compound & symmetry & system & method & surface energy [J m-2] \\
\hline
Ir3O6(O2) & P21/c & (10-1) surface & ML-DFT (r2SCAN) & 1.21 \\